Predictions of a model fitted to DFT for known or invented materials (not calculations).

compound, space group, case, method, remark, result
K₆Hf₅Tl₄Te₁₀I₂Br₃, P1̄, -, ML-r2SCAN+rVV10, -, bulk modulus 24.4 GPa
a-Sn₀.₃₉Zn₀.₃₁Ga₀.₁₈Al₀.₁₂O₁.₅₄, -, -, ML-r2SCAN+rVV10, a learned potential made the glass, mass density 5.79 g/cc
Pd₄Zn₇, P1̄, -, ML-r2SCAN meta-GGA, -, ħω_p 5.99 eV
Zn₃B₇As₂N₇, P3, -, ML-r2SCAN+rVV10, -, mh 0.58 mₑ
MnTi₂O₆, P4₂/mnm, "nickel at the titanium position (Ni_{Ti}), in the growth that favours it most", ML-r2SCAN with HSE06 band edges, further charges may be stable, formation energy with the Fermi level at midgap 1.08 eV
In₄PbBi₄, I4/m, (210) face, ML-r2SCAN meta-GGA, -, electron work function 4.03 eV
Ca₂MgO₃, P3̄m1, chlorine at the oxygen position (Cl_{O}), ML-HSE06 hybrid DFT, further charges may be stable, (0/1-) acceptor level above the valence band 5.71 eV
bilayer SrSc₂S₄ (space group 186), -, -, ML-r2SCAN+rVV10, this method failed a lab check, W_sep 0.340 J/m²
Ca2Fe(InO3)2, P-1, -, ML-r2SCAN+U, -, electron band mass 0.36 mₑ
K₂MnO₄, Pnma, -, ML-r2SCAN+U, -, electron band mass 5.1 mₑ
NiBi₃Te, P2₁/m, -, ML-r2SCAN+rVV10, -, E_f -0.05 eV atom⁻¹
CsTaB₂O₆, Pmn2₁, indium at the oxygen position (In_{O}), ML-HSE06 hybrid DFT, further charges may be stable, (1+/0) donor level above the valence band 3.89 eV
HgSiSe₃, C222₁, (132) face, ML-r2SCAN meta-GGA, -, ionization energy 5.89 eV
Cu₂TeSeO₂, Cc, -, ML-r2SCAN and r2SCAN+rVV10, -, total (electronic + ionic) dielectric constant 14.1
"crystalline HfYC₂/amorphous HfSiO₄ gate stack, interfacial oxygen 4.5 nm⁻²", -, -, ML-r2SCAN meta-GGA, a learned potential made the glass; this method failed a lab check, eWF 3.79 eV
Cs₃KPa₄As₈, P3, barium at the cesium position (Ba_{Cs}), "an ML model of the study of a defect (r2SCAN, against HSE06's band edges)", further charges may be stable, defect formation energy at mid-gap under the most favorable growth conditions 0.14 eV
a-B₀.₆₂Sn₀.₂₅Zn₀.₁₃O₁.₅₆, -, -, ML-r2SCAN+rVV10, a learned potential made the glass, mass density 3.87 g/cc
CuMg₂GaSe₄, I4̄, -, ML-r2SCAN meta-GGA, -, G-modulus 22.7 GPa
Sr₃Si₆O₁₂N₂, P3̄, "(0001) face, from the bulk band edges", ML-HSE06 hybrid DFT, -, ionization energy 5.26 eV
Tm3CuHg2O6, P4/mmm, -, ML-r2SCAN meta-GGA, -, total (electronic + ionic) dielectric constant 13.9
single-layer GaTe contacted by TiN(110), -, -, ML-r2SCAN+rVV10 with HSE06 band edges, this method failed a lab check, n-type Schottky barrier height 0.44 eV
Ag₂FeSO₄, P3̄m1, -, ML-HSE06 hybrid DFT, -, predicted VBM–CBM gap 1.39 eV
KTlCl₃, P1, -, ML-r2SCAN+rVV10, -, predicted VBM–CBM gap 2.13 eV
Bi3SbSe6, P21/m, (001) surface, ML-r2SCAN meta-GGA, -, ionization energy 5.68 eV
ErFe₃Ge₂, P6/mmm, -, ML-r2SCAN meta-GGA, 4f levels left out, predicted VBM–CBM gap 0.00 eV
Ba₂SnRuF₉, P2, "Ba/Sn site exchange, charge: 0", ML-r2SCAN+U, -, formation energy of a close antisite pair 0.15 eV
CaAg6Zn6, Immm, -, ML-r2SCAN meta-GGA, -, electrical resistivity at 300 K 13.3 μΩ cm
TiMn on amorphous HfO2 with 4.5 O/nm² between them, -, -, ML-r2SCAN meta-GGA, a learned potential made the glass; this method failed a lab check, eWF 3.77 eV
Ba₂Mg(BO₃)₂, R3̄m, nitrogen at the oxygen position (N_{O}), ML-HSE06 hybrid DFT, further charges may be stable, (0/1-) acceptor level above the valence band 2.68 eV
In₂CuSn₄Sb₂Ir₃, P6̄m2, -, ML-r2SCAN meta-GGA, -, ħω_p 4.02 eV
Fr₂KTlCl₆, Fm3̄m, (321) face, ML-r2SCAN meta-GGA, -, γ_surf 0.19 J/m²
Mo2B on CdZnTe2(110), -, -, ML-r2SCAN meta-GGA, -, areal energy density of the interface 1.75 J/m²